Values estimated by a neural network for known or invented materials (not simulated directly).

formula; space group; system; functional; remark; result
LaAlSe2; Pm; (10-1) surface; ML-r2SCAN; -; surface energy 0.63 J/m²
GeSiSe4; Pmna; -; ML-r2SCAN+rVV10; -; formation energy -0.37 eV per atom
cubic SrSe(100)/cubic Cu₂O(110) stack; -; -; ML-r2SCAN+rVV10 with HSE06 band edges; -; valence offset (film less substrate) -0.44 eV
amorphous P14Ge13Se73; -; -; ML-r2SCAN with HSE06's shift; "a learned potential made the glass; this method failed a lab check"; predicted Tauc gap 1.65 eV